Surrogate-model predictions

| Compound | Method | Remark | W_sep [J/m2] |
|---|---|---|---|
| P4/mmm FePt(001) on I4/mmm Sr4P2O(001) | ML-r2SCAN+rVV10 | this method failed a lab check: work of separation | 1.78 |
| β-Co (100) on a trigonal SiO2 (10-11) substrate | ML-r2SCAN+rVV10 | this method failed a lab check: work of separation | 2.11 |
| P-3m1 Sc2C(0001) on Fm-3m ScSb(100) | ML-r2SCAN+rVV10 | - | 2.2 |
| rhombohedral RbLaSe2 (0001) on a rhombohedral Bi4Te3 (10-14) substrate | ML-r2SCAN+rVV10 | - | 0.28 |
| I-42d CuAlSe2(110) on Pnma CaSnO3(001) | ML-r2SCAN+rVV10 | - | 1.59 |
| rhombohedral ScCl3 (0001) on a hexagonal AlN (0001)A substrate | ML-r2SCAN+rVV10 | - | 1.01 |
| hexagonal Ti3Se4 (10-10) on a delafossite PtCoO2 (11-20) substrate | ML-r2SCAN+rVV10 | - | 2.09 |
| TiAl(101) on Nb2C(01−11) (anti-CdI2 structure) | ML-r2SCAN+rVV10 | this method has passed no lab check, and failed one on pairs that react | 3.75 |